## In0.0625Al0.75Ga0.1875As/AlAs0.8125P0.1875 heterojunction on GaAs0.0625P0.9375(001)
ML-HSE06 + spin-orbit coupling results
remark: this method failed a lab check
valence band offset (In0.0625Al0.75Ga0.1875As relative to AlAs0.8125P0.1875): 0.31 eV

## Si0.71875Ge0.28125/In0.25Al0.375Ga0.375Sb on InP(001)
ML-HSE06 + spin-orbit coupling results
remark: this method failed a lab check
valence band offset (Si0.71875Ge0.28125 relative to In0.25Al0.375Ga0.375Sb): -0.50 eV